| crystal | space group | theory | result |
|---|---|---|---|
| Ga3Si33BC36 | Cm | ML-r2SCAN meta-GGA | electronic permittivity by r2SCAN 6.65 |
| Cr2 Na2 O7 | C2/c | ML-r2SCAN meta-GGA | electronic permittivity by r2SCAN 2.98 |
| Ba2InRuO6 | Fm-3m | ML-HSE06 hybrid DFT | electronic permittivity 5.23 |
| F5 N1 Sb1 | Pbcm | ML-HSE06 hybrid DFT | electronic permittivity 2.01 |
| Hf1 S6 Zn4 | P2/m | ML-r²SCAN+rVV10 and PBEsol+U | electronic permittivity 6.81 |
| alpha-CoSO4 | - | ML-HSE06 hybrid DFT | electronic permittivity 2.92 |
| Bi2 Fe1 Ga1 O6 | P212121 | ML-r²SCAN+U and HSE06 | electronic permittivity 5.42 |
| B4 O7 Sr1 | Cmcm | ML-r2SCAN meta-GGA | electronic permittivity by r2SCAN 3.01 |
| CaGe2O5 | Pbam | ML-r2SCAN meta-GGA | electronic permittivity by r2SCAN 3.62 |
| Bi1 Br1 Cu1 O2 | Cmcm | ML-HSE06 hybrid DFT | electronic permittivity 5.19 |
| Na2 O7 Te1 U1 | Imma | ML-HSE06 hybrid DFT | electronic permittivity 3.42 |
| Cr1 Li1 Mn1 O4 | Pnma | ML-HSE06, on the structure from r²SCAN+U | electronic permittivity 5.38 |
| Ag3 Ga1 In2 Se6 | C2 | ML-r²SCAN and r²SCAN+rVV10 | electronic permittivity 8.1 |
| Co1 O3 Sc1 | Imma | ML-HSE06 hybrid DFT | electronic permittivity 5.62 |
| Ba3 Mg2 Sr1 Te6 | C2/m | ML-r²SCAN and r²SCAN+rVV10 | electronic permittivity 6.20 |
| K1 Li3 O4 Pb1 | I-4 | ML-HSE06 hybrid DFT | electronic permittivity 3.25 |
| Fe1 Ni2 O4 | Cmmm | ML-r²SCAN+U and HSE06 | electronic permittivity 5.57 |
| RaMg2Si2O7 | C2/c | ML-r2SCAN meta-GGA | electronic permittivity 2.73 |
| Mg8Cd8OS3Se12 | C2 | ML-r2SCAN meta-GGA | electronic permittivity by r2SCAN 5.08 |
| Hf1 O12 Sc2 Y2 Zr2 | P-1 | ML-HSE06 hybrid DFT | electronic permittivity 4.11 |
| Ba12 O20 Sr1 | P2/c | ML-HSE06 hybrid DFT | electronic permittivity 3.41 |
| Bi2 O4 Ra1 | C2/m | ML-r2SCAN meta-GGA | electronic permittivity by r2SCAN 4.44 |
| SrTa2W2O12 | P21/c | ML-r2SCAN meta-GGA | electronic permittivity 4.32 |
| B2 Fe1 O6 Sn2 | C2/m | ML-r²SCAN+U and HSE06 | electronic permittivity 4.36 |